Predictions of a model fitted to DFT for known or invented materials.

ML-DFT-r2SCAN predicts that LaYTeO6 (Cmcm) (at 300 K) has an isotopically pure lattice thermal conductivity of 6.1 W/(m K).
ML-r2SCAN+rVV10 with HSE06 band edges predicts that a GaP(110)/TiS2(0001) junction has a valence offset (film less substrate) of -0.13 eV.
ML-r2SCAN+rVV10 gives FePt(100) on top of ScPdSb(110) (remark: this method failed a lab check) a work of separation of 3.13 J/m².
ML-DFT-r2SCAN gives Rb5Zr2F13 (C2/m) a static dielectric constant of 7.2.
ML-DFT-r2SCAN predicts that the manganese sulfite(001) surface (Pnma) has an ionization energy of 5.89 eV.
ML-r2SCAN+rVV10 predicts that the KVH2Cl8(101) surface (P-1) has an ionization energy of 7.55 eV.
ML-r2SCAN+rVV10 gives BeSn3RuF4 (P-43m) a hole mass of 2.28 m_e.
ML-DFT-r2SCAN predicts that the Fe4Ni4N(100) surface (I4/mmm) has a work function of 4.44 eV.
ML-r2SCAN+rVV10 gives a TaN(100) contact to monolayer Bi2Te3 a unrelaxed work of separation of 1.54 J/m².
ML-HSE06 + spin-orbit coupling gives an InxGa1−xAs (x = 0.25)/GaAs1−xPx (x = 0.4375) heterostructure, pseudomorphic on GaAs(001) (remark: this method failed a lab check) a hole barrier from the first layer into the second of 0.24 eV.
ML-DFT-r2SCAN predicts that Zr3Pt (Pm-3m) has a phonon-limited resistivity at 300 K of 45.6 μΩ cm.
ML-DFT-r2SCAN gives Ba3MgGeN4 (Pnna) a static dielectric constant of 22.7.
ML-DFT-r2SCAN gives the HfMoGe2N5(0001) surface (P3m1) a surface energy of 0.06 J/m².
ML-RPBE predicts that the Nb2V3B6(021) surface (Cmmm) has an adsorption energy of H by RPBE of -0.81 eV.
ML-DFT-r2SCAN predicts that the MnCoGe2(011) surface (Pmmm) has a surface energy of 1.11 J/m².
an ML model of a dielectric-dependent hybrid + spin-orbit coupling predicts that a CaSnO3/KNbxSb1−xO3 (x = 0.5) heterostructure, pseudomorphic on KNbO3(001) (remark: this method failed a lab check) has a hole barrier from the first layer into the second of -0.37 eV.